# Predictions of a model fitted to DFT for real and hypothetical materials

1. Y₆Al₉NiAg₂ [P3̄m1]: ML-DFT (r2SCAN) C13 48 GPa
2. MgTl2Te4 [I-42m]: ML-r2SCAN+rVV10 zero-point energy 19.3 meV/atom
3. PdAuGa [P6̄2m]: ML-DFT (r2SCAN) C33 165 GPa
4. KLiRuS₃ [Cmcm]: ML-DFT (r2SCAN) stabilisation energy of the hole polaron 55 meV
5. Hf(101̄1)/Sn(100) stack: ML-r2SCAN+rVV10 contact potential difference -0.05 eV
6. InAs₇Au₂₄ [Pmm2]: ML-r2SCAN+rVV10 volume 18.5 Å3/atom
7. C₂₄H₁₆HgCr₂N₄S₆Sb₂ [P1̄]: ML-r2SCAN+rVV10 linear pressure coefficient of Eg -43 meV/GPa
8. Sr3InP3 [Cmce], at 300 K: ML-r2SCAN+rVV10 median group velocity vg of the heat carriers 2.31 km s⁻¹
9. Ca₂Ag₂GePd₂Ru₂ [R3]: ML-r2SCAN+rVV10 imaginary part of the interband dielectric function at 0.5 eV 51
10. Cs5MoCl8 [Cmmm]: ML-r2SCAN+U+rVV10 shifted to the HSE06 gap E_onset (direct absorption, α = 1/μm) 4.62 eV
11. BaCoAl₃ [Pm3̄m]: ML-DFT (r2SCAN) reflectance (λ = 550 nm) 48.5 %
12. CaSr₂As₂ [P4₂mc], at a temperature of 300 K: ML-r2SCAN+rVV10 lattice thermal diffusivity 1.11 mm²/s
13. Y₃Rh₈Pt [R3̄m]: ML-DFT (r2SCAN) imaginary part of the interband dielectric function at 0.5 eV 98
14. hydrogen sulfide [Pbcm], at a temperature of 300 K: ML-DFT (r2SCAN) median free path ℓ of the phonons that carry heat 5.5 nm
15. erbium oxysulfide [P3̄m1], at a temperature of 300 K: ML-DFT (r2SCAN) median group velocity vg of the heat carriers 2.61 km s⁻¹
16. Mg2Ni3Ge5F30 [P31m]: ML-r2SCAN shifted to the HSE06 gap RI at 589 nm 1.44